Neural-network predictions for known or invented materials (not first-principles results):

## EuCr2As2(103) surface (space group I4/mmm)
ML-r²SCAN results
vacuum work function: 3.89 eV

## Pu2MgTlCoO9 (space group P-1)
ML-HSE06 results
electronic contribution to the dielectric constant: 5.20

## monolayer BiOI on Rh(111)
ML-r²SCAN+rVV10 results
unrelaxed work of adhesion: 0.82 J m⁻²

## Ti2SiSb3 (space group P-4m2)
ML-r²SCAN results
modulus of rigidity: 70 GPa

## CdSiSb2 (space group I-42d)
ML-r²SCAN, quasi-harmonic to first order results
average linear CTE at 300 K (r2SCAN): 6.4 ppm/K

## Ga0.4375In0.5625P/In0.5625Al0.4375As0.4375P0.5625 heterostructure (substrate: In0.5Al0.5As(001))
ML-HSE06 + SOC results
remark: this method failed a lab check
Ev(In0.5625Ga0.4375P) - Ev(In0.5625Al0.4375As0.4375P0.5625): 0.12 eV

## C7H13N13O5 (space group P-1)
ML-HSE06 results
estimated band gap: 3.22 eV

## HfW2S8 (space group P213), vanadium replacing Hf
ML-HSE06 results
remark: further charges may be stable
trap level Et − Ev (0/1+): 0.14 eV

## KAcPo2 (space group C2/c)
ML-r²SCAN+rVV10 results
remark: without LO-TO splitting
highest phonon wavenumber at q = 0 (without LO–TO splitting): 114 1/cm

## BaMgTaN3(170) surface (space group Cmcm)
ML-r²SCAN results
valence band maximum below the vacuum level: 3.24 eV

## Ruddlesden-Popper Ba2ZrS4(001)/pyroxene-type BiGaO3(100) heterojunction
ML-r²SCAN+rVV10 with HSE06 band edges results
Ev(Ba2ZrS4) - Ev(BiGaO3): 0.77 eV

## LiSrSbS3 (space group Pmm2)
ML-r²SCAN+rVV10 results
modulus of rigidity: 19.7 GPa